BaIr2Ga3 in Cmcm, (010) surface by ML-DFT-r2SCAN → work function φ 3.10 eV
C12H16Br3KMnO15 in P1, triclinic by ML-r2SCAN+U+rVV10 → effective mass (holes) 10.0 m_0